# Values estimated by a neural network for possibly hypothetical materials

When Te3SeO8(001) deposited on InGaAs2(100) [zincblende (110)] is calculated with ML-r2SCAN+rVV10 (remark: this method failed a lab check), the ideal work of separation is 0.24 J m⁻².